Estimated by a model fitted to DFT

P63/mmc Hf(10-10) on I4/m Ta4N5(001); estimated r2SCAN+rVV10; ideal work of separation 3.9 J m-2